crystal  symmetry  method  hole effective mass in the ab plane [m₀]
Li2NaRbSe2  P-3m1  ML-r²SCAN+rVV10  1.0
Ba3CaSe4  P4/mmm  ML-r²SCAN+rVV10  0.8
Ag2MgS4Ti  I-4  ML-r²SCAN  2.0
F6MnPu  R-3  ML-r²SCAN+U  9
Cs2AgMgF6  P4/mmm  ML-r²SCAN  1.1
CrH2O11P3Zn  P-3m1  ML-r²SCAN+U+rVV10  6
NiO6SbSr  P312  ML-r²SCAN+U  5
AuBr6CuNa2  I4/mmm  ML-r²SCAN+rVV10  0.3
KAg2RhF6  R-3  ML-r²SCAN  11
Br6Mg2RbTl  R3  ML-r²SCAN+rVV10  2.7
AgCrNaO4  P31c  ML-r²SCAN  5
Al2SeTe2  I41md  ML-r²SCAN+rVV10  0.8
Na2Pd2SSe3  R-3  ML-r²SCAN  2.1
Al3NaO6Rh  R-3c  ML-r²SCAN  2.7
Mg4O7Pu2S  I41/a  ML-r²SCAN  9
AlBrO3Sr2  P4/nmm  ML-r²SCAN+rVV10  0.8